Machine-learning estimates, not calculations

Compound, Symmetry, Case, Method, Remark, Result
HfZrO4, Pc, "Ta occupying one Zr site immediately neighbouring the C-on-Zr substitution, an ordered alloy", estimated HSE06, -, energy gain upon C_Zr(-4) + Ta_Zr(-1) → C_Zr–Ta_Zr(-5) 0.58 eV
α-quartz SiO2, -, nearest-neighbor pair of a H atom at an interstitial site and Ca at a Si site, ML-estimated HSE06, shallow levels aren't counted, "+2/+1 level, VBM-referenced 0.3 eV"
wurtzite GaN, P63mc, Li at an interstitial site and F at an interstitial site side by side, surrogate HSE06, shallow levels aren't counted, transition level for +2/0 relative to the VBM 0.28 eV
3C-SiC, -, nearest-neighbour pair of Al substituting for Si and Be at an interstitial site, estimated HSE06, -, binding energy (positive if they attract) (Al_Si(-1) + Be_i(+2) → Al_Si–Be_i(+1)) 1.61 eV
baddeleyite-type HfO2, -, Mo on Hf's site next to interstitial Ni, ML-predicted HSE06, shallow levels aren't counted, thermodynamic -2/-3 level above the valence band 5.41 eV
β-Ga2O3, -, complex of Cu occupying one Ga site and substitutional Fe on the Ga site at nearest-neighbour separation, surrogate HSE06, -, "energy lowering upon pairing, Cu_Ga(+1) + Fe_Ga(+1) → Cu_Ga–Fe_Ga(+2) -0.02 eV"
bixbyite In2O3, -, single In vacancy directly beside Se at a site normally held by O, estimated HSE06, -, binding energy of the pair in charge state +5 6.42 eV
InGaZnO4, P2/m, "Sc substituting for Zn directly beside P on the O sublattice, an ordered alloy", ML-predicted HSE06, -, "complex binding energy, P_O(-1) + Sc_Zn(+1) → P_O–Sc_Zn(0) 0.38 eV"
w-AlN, -, single Be atom replacing Al and a single Ag atom replacing Al side by side, estimated HSE06, -, reaction energy gain for Ag_Al(+1) + Be_Al(0) → Ag_Al–Be_Al(+1) 0.4 eV
GaAs, -, "Fe on interstitial sites in charge state 0, zinc-blende", ML-predicted HSE06, -, migration enthalpy 0.51 eV
bulk 2H-WSe2, -, interstitial K next to interstitial Mn, ML-HSE06, shallow levels aren't counted, ε(+1/0) above the valence band maximum 1.35 eV
2H-MoS2, P63/mmc, In occupying one Mo site and one Y atom in place of a host Mo atom on neighbouring sites, estimated HSE06, -, binding energy of the pair in charge state -4 -1.37 eV
silicon, -, Te_Si-Co_i pair, ML-HSE06, shallow levels aren't counted, E(+3/+2) − E_VBM 0.13 eV
HfSiO4, I41/amd, "N migration by the interstitial mechanism, zircon-type, charge -1", ML-r2SCAN, -, energy barrier for diffusion (excluding formation) 1.22 eV
ZrO2, P42/nmc, "Sn in interstitial configuration in charge state +4, tetragonal", ML-HSE06, -, migration barrier 2.59 eV
diamond, -, Mg-on-C substitution and a single Ni interstitial side by side, ML-HSE06, shallow levels aren't counted, transition level above valence band (+2/+1) 0.18 eV
alpha-quartz GeO2, P3121, nearest-neighbor pair of a Cl_O substitution and an Al_Ge substitution, ML-HSE06, -, binding energy (positive if they attract) (between neutral defects) 5.04 eV
α-Al2O3, -, Ga interstitial in the -1 charge state, surrogate HSE06, -, kinetic barrier to long-range diffusion 1.6 eV
"zircon, ZrSiO4", -, Ti_Si-Ni_i complex, ML-estimated HSE06, shallow levels aren't counted, energy of the +1/0 transition above the valence band top 3.48 eV
ZnO, -, "Zr substituting Zn and migrating via a Zn vacancy [0], wurtzite", ML-estimated r2SCAN, -, energy barrier for diffusion (excluding formation) 1.45 eV
zinc-blende SiGe, F-43m, "one H atom in an interstitial position next to H occupying one Si site, an ordered alloy", estimated HSE06, -, pair binding energy at total charge -1 1.83 eV
fluorite CaF2, -, "Cu on the Ca site paired with a Ca vacancy, q = -2", ML-HSE06, -, migration barrier 1.73 eV